Machine-learning estimates, not calculations

According to estimated HSE06, Mn on W's site next to Mo on W's site in 2H-WSe2 has a complex binding energy for total charge +1 of -0.16 eV. According to ML-HSE06, the V_Si-Be_i pair in zircon, ZrSiO4 has a binding energy (positive if they attract) (Fermi level at mid-gap) of 5.24 eV. At the ML-HSE06 level, the Ag-on-Zn substitution immediately neighbouring one W atom in place of a host In atom in crystalline InGaZnO4, with Ga and Zn ordered in rows shows a pair binding energy for a Fermi level at the conduction band's bottom of 0.39 eV. According to ML-HSE06, the Al_Mg substitutional defect and an interstitial Cu atom on neighbouring sites in rock-salt MgO has an equilibrium binding energy at the conduction band's bottom of 0.95 eV. According to surrogate HSE06, the Sr-on-Hf substitution as a nearest neighbour of Li substituting for Hf in monoclinic HfO2 (space group P21/c) has a binding energy when E_F lies at mid-gap of -0.89 eV. At the ML-estimated HSE06 level, Ge on the Al sublattice paired with interstitial C at nearest-neighbour distance in α-Al2O3 shows a binding energy (positive if they attract) (Ge_Al(+1) + C_i(-2) → Ge_Al–C_i(-1)) of 2.04 eV. At the estimated HSE06 level, a vanadium interstitial defect adjacent to a Mg substitutional on Si in alpha-quartz silica shows an E_bind for Mg_Si′′ + vanadiumᵢ• ⇌ (Mg_Si–vanadiumᵢ)′ (positive means attraction) of 3.01 eV. At the ML-predicted HSE06 level, B on La's site next to Lu on La's site in hexagonal La2O3 shows an energy released by the reaction B_La(-2) + Lu_La(0) → B_La–Lu_La(-2) of 0.2 eV. At the estimated HSE06 level, the K interstitial next to Pt at a site normally held by C in diamond (C) shows a reaction energy gain for Pt_C(-1) + K_i(+1) → Pt_C–K_i(0) of 2.2 eV. According to surrogate HSE06, Zn on W's site next to interstitial H in 2H-WS2 (space group P63/mmc) has a neutral complex dissociation energy of 1.92 eV. According to estimated HSE06, the Cl_Si-S_Si complex in silicon has a reaction energy gain for Cl_Si(+1) + S_Si(0) → Cl_Si–S_Si(+1) of 2.76 eV. According to surrogate HSE06, Ag at a La site next to Se at an O site in rhombohedral LaAlO3 has a binding energy of the 0 complex of 1.69 eV. At the ML-HSE06 level, Cd on Al's site next to Ta on Al's site in zinc-blende AlAs shows a binding energy (positive if they attract) (Fermi level at the conduction band's bottom) of 0.08 eV. According to estimated HSE06, the nearest-neighbour pair of a single Cd atom replacing Be and Ca substituting for Be in wurtzite BeO (space group P63mc) has a complex binding energy for total charge 0 of 0.03 eV. At the ML-predicted HSE06 level, a Ti atom occupying a Mo site beside Sn substituting for Mo in bulk 2H-MoS2 shows a charge-conserving binding energy for Sn_Mo(0) + Ti_Mo(0) → Sn_Mo–Ti_Mo(0) of 0.09 eV. At the surrogate HSE06 level, a complex of substitutional K on the B sublattice and a Na atom occupying a B site in zinc-blende BN shows a binding energy (positive if they attract) (Fermi level at mid-gap) of 0.72 eV. According to ML-HSE06, Br on N's site next to Mg on Al's site in wurtzite AlN has a complex binding energy with E_F at the valence band's top of 0.82 eV. At the surrogate HSE06 level, substitutional As on the Si sublattice paired with substitutional Sb on the Si sublattice in 4H-SiC shows a E_B (neutral) of -0.06 eV. At the ML-HSE06 level, the Ba_Ga-Sn_Ga pair in wurtzite GaN shows a binding energy associated with Ba_Ga(0) + Sn_Ga(+1) → Ba_Ga–Sn_Ga(+1) of 0.14 eV. According to ML-estimated HSE06, Ag substituting for Ga immediately neighbouring W at a site normally held by Ga in β-Ga2O3 has a binding energy (positive if they attract) (Ag_Ga(-1) + W_Ga(+3) → Ag_Ga–W_Ga(+2)) of 1.51 eV. According to ML-HSE06, As on O's site next to interstitial Cu in cubic In2O3 has a E_B (neutral) of 1.68 eV. According to ML-HSE06, Sr on Ga's site next to W on In's site in CuAu-I ordered InGaAs2 (space group P-4m2) (an ordered alloy) has an association energy for Sr_Ga(-1) + W_In(+3) → Sr_Ga–W_In(+2) of 0.81 eV. At the surrogate HSE06 level, substitutional Ge on the Zr sublattice next to a Li atom at an interstitial site in monoclinic ZrO2 shows a E_B (neutral) of 1.79 eV. According to ML-HSE06, Zr on the Y site beside a Cu_Y substitution in cubic Y2O3 (space group Ia-3) has a neutral-state association energy of 4.24 eV.